compound; space group; functional; interband ε2 (3 eV)
Bi5IrPd4; C2/m; ML-DFT-r2SCAN; 13
AgAlLa2; P21/m; ML-DFT-r2SCAN; 9
RhScTiZn; F-43m; ML-DFT-r2SCAN; 13
Au2NiZr; P4/mmm; ML-DFT-r2SCAN; 17
InTaV6; P4/mmm; ML-DFT-r2SCAN; 20
NiInAl4; Imm2; ML-DFT-r2SCAN; 21
DyIn3Mg2; Immm; ML-DFT-r2SCAN; 14
Al2Cu4SnV; P31m; ML-DFT-r2SCAN; 18